Estimated by a model fitted to DFT

Tc(0001) deposited on PtSe₂(0001) | surrogate r2SCAN+rVV10 | work of separation: 1.88 J/m²